Values estimated by a neural network for real and hypothetical materials.

* Cu(001) deposited on α-silicon nitride-type Si3N4(10−10): ML-r²SCAN+rVV10 (remark: this method failed a lab check) separation work 2.06 J/m2